Machine-learning estimates, not calculations

Formula & Space group & Case & Functional & Remark & Result \\
\hline
diamond cubic Si & - & single Na interstitial directly beside interstitial F & estimated HSE06 & - & energy gain upon F_i(-1) + Na_i(+1) → F_i–Na_i(0) 0.82 eV \\
β-Ga2O3 & - & Mg_Ga-Mn_i pair & estimated HSE06 & - & binding energy associated with Mg_Ga(-1) + Mn_i(0) → Mg_Ga–Mn_i(-1) 0.2 eV \\
wurtzite GaN & P63mc & Si on N's site next to interstitial vanadium (V, which isn't a vacancy) & surrogate HSE & shallow levels aren't counted & transition level below conduction band (+1/0) 0.56 eV \\
ZrO2 & P42/nmc & Ga migration by the interstitial mechanism, tetragonal, charge +3 & surrogate r2SCAN & - & kinetic barrier to long-range diffusion 1.98 eV \\